Properties predicted by machine learning for materials that may not exist

Compound	Theory	Unrelaxed work of separation [J/m²]
PtTe contact to ML WSSe (Se side down)	ML-r²SCAN+rVV10	0.33
Ta(110) contact to ML BiOCl	ML-r²SCAN+rVV10	0.82
Tl(10$\bar{1}$0) contact to ML MoSe$_{2}$	ML-r²SCAN+rVV10	0.43
Pt(111) contact to ML HfSe$_{2}$	ML-r²SCAN+rVV10	1.07
Ir(100) contact to ML PtS$_{2}$	ML-r²SCAN+rVV10	2.19
AuIn$_{2}$(111) contact to ML PtSe$_{2}$	ML-r²SCAN+rVV10	0.58
Co(10$\bar{1}$0) contact to ML SnSe	ML-r²SCAN+rVV10	2.59
monolayer BiOCl on NiTe2	ML-r²SCAN+rVV10	0.23
monolayer Bi2Se3 on Ag(100)	ML-r²SCAN+rVV10	0.83
monolayer PdSe2 on NbSe2	ML-r²SCAN+rVV10	0.30
Bi(0001) contact to ML GaSe	ML-r²SCAN+rVV10	0.23
Rh(111) contact to ML PtTe$_{2}$	ML-r²SCAN+rVV10	2.02
HfSiS contact to ML α-In$_{2}$Se$_{3}$ (octahedral In down)	ML-r²SCAN+rVV10	0.33
Cu(100) contact to ML MoSe$_{2}$	ML-r²SCAN+rVV10	0.99
monolayer phosphorene on Pd(100)	ML-r²SCAN+rVV10	3.11
PdTe$_{2}$ contact to ML PtTe$_{2}$	ML-r²SCAN+rVV10	0.43
Ta$_{2}$Se contact to ML MoTe$_{2}$	ML-r²SCAN+rVV10	0.34
Zn(10$\bar{1}$0) contact to ML TiS$_{3}$	ML-r²SCAN+rVV10	0.45
monolayer GeSe on HfN(100)	ML-r²SCAN+rVV10	1.68
AuIn$_{2}$(111) contact to ML PtS$_{2}$	ML-r²SCAN+rVV10	0.61
monolayer PbI2 on Os(0001)	ML-r²SCAN+rVV10	0.61
Sn(101) contact to ML SnS$_{2}$	ML-r²SCAN+rVV10	0.53
Pd(100) contact to ML PbI$_{2}$	ML-r²SCAN+rVV10	1.61
AuAl$_{2}$(111) contact to ML WSSe (Se side down)	ML-r²SCAN+rVV10	0.48